Machine-learning estimates, not calculations

ML-HSE06 gives the As_Ca substitutional defect directly beside B substituting for Ca in fluorite CaF2 (remark: shallow levels aren't counted) a -2/-3 thermodynamic level (from VBM) of 8.38 eV. surrogate HSE06 gives a complex of a P_O substitution and a chlorine atom at an interstitial site in monoclinic ZrO2 in P21/c (remark: shallow levels aren't counted) a ε(+8/+6) referenced to the valence band edge of 1.07 eV. ML-HSE06 gives As at an O site paired with a C interstitial in α-quartz SiO2 (remark: shallow levels aren't counted) a transition level above valence band (0/-1) of 5.19 eV. estimated HSE06 gives Sn replacing a Si atom paired with a Cu interstitial in 3C-SiC in F-43m (remark: shallow levels aren't counted) a transition level above valence band (+1/-1) of 2.21 eV.